Surrogate-model predictions

| compound | symmetry | case | theory | result |
|---|---|---|---|---|
| wurtzite AlN | P63mc | P on Al's site next to interstitial O | ML-predicted DFT-HSE06 | complex binding energy (energy cost of separating the pair) for (P<sub>Al</sub>-O<sub>i</sub>)<sup>0</sup> from P<sub>Al</sub><sup>2+</sup> + O<sub>i</sub><sup>2-</sup> 2.9 eV |
| wurtzite ZnO | P63mc | Sc on Zn's site next to a vacancy of Zn | ML-estimated DFT-HSE06 | complex binding energy (energy cost of separating the pair) for Fermi energy at mid-gap 1.15 eV |
| α-quartz GeO<sub>2</sub> | - | Mg<sub>Ge</sub>-Se<sub>O</sub> pair | surrogate DFT-HSE06 | complex binding energy (energy cost of separating the pair) for Fermi energy at mid-gap 2.52 eV |
| corundum (Al<sub>2</sub>O<sub>3</sub>) | - | La<sub>Al</sub>-Se<sub>O</sub> pair | ML-estimated DFT-HSE06 | complex binding energy (energy cost of separating the pair) for neutral defects 0.36 eV |
| CuAu-type In<sub>0.5</sub>Ga<sub>0.5</sub>As | - | Na<sub>In</sub>-V<sub>As</sub> pair, ordered alloy | ML-predicted DFT-HSE06 | complex binding energy (energy cost of separating the pair) for Fermi energy at the conduction band edge 1.16 eV |
| α-GaN | - | Cd<sub>Ga</sub>-O<sub>i</sub> pair | estimated DFT-HSE06 | complex binding energy (energy cost of separating the pair) for (Cd<sub>Ga</sub>-O<sub>i</sub>)<sup>-</sup> from Cd<sub>Ga</sub><sup>-</sup> + O<sub>i</sub><sup>0</sup> 0.01 eV |
| zircon-type ZrSiO<sub>4</sub> | - | Mo<sub>Si</sub>-Sb<sub>Zr</sub> pair | ML-DFT-HSE06 | complex binding energy (energy cost of separating the pair) for (Mo<sub>Si</sub>-Sb<sub>Zr</sub>)<sup>3-</sup> from Mo<sub>Si</sub><sup>2-</sup> + Sb<sub>Zr</sub><sup>-</sup> 0.23 eV |
| cubic BAs | F-43m | Te on As's site next to interstitial Co | estimated DFT-HSE06 | complex binding energy (energy cost of separating the pair) for (Te<sub>As</sub>-Co<sub>i</sub>)<sup>2+</sup> from Te<sub>As</sub><sup>+</sup> + Co<sub>i</sub><sup>+</sup> -0.64 eV |